crystal, functional, remark, estimated Tauc band gap [eV]
amorphous Hf74Fe26 oxide, ML-r²SCAN with HSE06's shift, a learned potential made the glass; this method failed a lab check, 4.4
a-Hf₀.₄₇Pb₀.₂₇Ti₀.₁₄Si₀.₁₂OxNy (N/(N+O) = 0.31), ML-r²SCAN with HSE06's shift, a learned potential made the glass; this method failed a lab check, 3.1
amorphous Ti61Ta35Al4 oxide, ML-r²SCAN with HSE06's shift, a learned potential made the glass; this method failed a lab check, 4.2
amorphous Sb40Ge14Se24Te22, ML-r²SCAN with HSE06's shift, a learned potential made the glass; this method failed a lab check, 0.6